Estimated by a model fitted to DFT

I4/mmm Pt2Si(112) on P4/mmm FePt(101) was studied in ML-predicted r2SCAN+rVV10, where its work of interfacial separation equals 3.1 J/m^2.
Within ML-predicted r2SCAN+rVV10, the Mo₃Si (100)/KCl (100) interface (remark: this method failed a lab check: work of separation) is found to have a work of interfacial separation of 0.6 J/m^2.
Within ML-predicted r2SCAN+rVV10, the BeSe (111)A/La₂O₂Se (0001) interface is found to have a work of interfacial separation of 1.56 J/m^2.
the NaBr (110)/CaO₂ (001) interface was studied in ML-predicted r2SCAN+rVV10, where its work of interfacial separation equals 0.31 J/m^2.
the Cu₃TaSe₄ (100)/GaP (100) interface was studied in ML-predicted r2SCAN+rVV10, where its work of interfacial separation equals 1.08 J/m^2.
Within ML-predicted r2SCAN+rVV10, the NbPd₃ (101)/ScSb (100) interface is found to have a work of interfacial separation of 2.39 J/m^2.
Within ML-predicted r2SCAN+rVV10, the Ge₄As₂Te₇ (0001)/V₂O₅ (001) interface is found to have a work of interfacial separation of 0.39 J/m^2.
Within ML-predicted r2SCAN+rVV10, the Al (100)/cubic ZnS (110) interface (remark: this method failed a lab check: work of separation) is found to have a work of interfacial separation of 0.65 J/m^2.
the LaRu₂ (100)/AuSn (0001) interface was studied in ML-predicted r2SCAN+rVV10, where its work of interfacial separation equals 3.04 J/m^2.
Within ML-predicted r2SCAN+rVV10, the Mg (101̄0)/TiW (100) [bcc (100)] interface is found to have a work of interfacial separation of 2.34 J/m^2.
the YMg (111)/Cu (100) interface was studied in ML-predicted r2SCAN+rVV10, where its work of interfacial separation equals 2.42 J/m^2.
Within ML-predicted r2SCAN+rVV10, the LiTl (110)/Pb₃O₄ (100) interface (remark: this method failed a lab check: work of separation) is found to have a work of interfacial separation of 1.79 J/m^2.